These calculated values have been blurred a little, so none is exact.

Going by approximate r2SCAN+rVV10 with HSE06 band edges, the valence band lineup (bottom layer measured from the top layer) for PbI2/ZrNBr bilayer (remark: this method failed a lab check: barrier for holes) should be 0.0 eV.
Entry for BiOCl/HgI2 bilayer (remark: this method failed a lab check: barrier for holes): approximate r2SCAN+rVV10 with HSE06 band edges valence band lineup (bottom layer measured from the top layer) = 1.35 eV.
For BiClTe on In2Se3-tet (remark: this method failed a lab check: barrier for holes), the valence band lineup (bottom layer measured from the top layer) at the approximate r2SCAN+rVV10 with HSE06 band edges level of theory is about 0.4 eV.
Approximate r2SCAN+rVV10 with HSE06 band edges valence band lineup (bottom layer measured from the top layer) for phosphorene/CdPSe3 bilayer (remark: this method failed a lab check: barrier for holes): about -1.02 eV.
The approximate r2SCAN+rVV10 with HSE06 band edges valence band lineup (bottom layer measured from the top layer) for MoxW1−xS2 (x = 0.5)/PtTe2 bilayer (remark: this method failed a lab check: barrier for holes) is 1.3 eV.
Modelling PtTeSe/WSe2 bilayer (remark: this method failed a lab check: barrier for holes) with approximate r2SCAN+rVV10 with HSE06 band edges, one finds that the valence band lineup (bottom layer measured from the top layer) is about 0.3 eV.
If approximate r2SCAN+rVV10 with HSE06 band edges is used for MoSe2 on ZrS2 (remark: this method failed a lab check: barrier for holes), the resulting valence band lineup (bottom layer measured from the top layer) is -1.89 eV.
Evaluating the valence band lineup (bottom layer measured from the top layer) for ZrSeS/MoxW1−xS2 (x = 0.75) bilayer (remark: this method failed a lab check: barrier for holes) with approximate r2SCAN+rVV10 with HSE06 band edges gives -0.17 eV.
Going by approximate r2SCAN+rVV10 with HSE06 band edges, the valence band lineup (bottom layer measured from the top layer) for SnS2/ZrNCl bilayer (remark: this method failed a lab check: barrier for holes) should be about -0.02 eV.
Note that the approximate r2SCAN+rVV10 with HSE06 band edges valence band lineup (bottom layer measured from the top layer) for PbI2/ZrNI bilayer (remark: this method failed a lab check: barrier for holes) is about 1.5 eV.
Evaluating the valence band lineup (bottom layer measured from the top layer) for WTeS on In2Se3-oct (remark: this method failed a lab check: barrier for holes) with approximate r2SCAN+rVV10 with HSE06 band edges gives -0.8 eV.
